A fitted model's guesses for real and hypothetical materials:

At the ML-r2SCAN+rVV10 with HSE06 band edges level, monolayer BiOI on TiS2 (remark: this method failed a lab check) shows a φBn of 1.06 eV. According to ML-r2SCAN+rVV10 with HSE06 band edges, monolayer SnSe on Cd(0001) (remark: this method failed a lab check) has a φBn of 0.56 eV. At the ML-r2SCAN+rVV10 with HSE06 band edges level, 1L PbI2/Sb(0001) (remark: this method failed a lab check) shows a φBn of 0.06 eV. According to ML-r2SCAN+rVV10 with HSE06 band edges, monolayer HfSe2 on VN(100) (remark: this method failed a lab check) has a φBn of 0.20 eV. According to ML-r2SCAN+rVV10 with HSE06 band edges, 1L α-In2Se3 (tetrahedral In down)/TaN(100) (remark: this method failed a lab check) has a φBn of 0.15 eV. At the ML-r2SCAN+rVV10 with HSE06 band edges level, monolayer GaS on V(110) (remark: this method failed a lab check) shows a φBn of 1.46 eV. At the ML-r2SCAN+rVV10 with HSE06 band edges level, 1L PtSe2/In(001) (remark: this method failed a lab check) shows a φBn of 0.69 eV. At the ML-r2SCAN+rVV10 with HSE06 band edges level, 1L ZrS2/Co(10-10) (remark: this method failed a lab check) shows a φBn of 0.50 eV.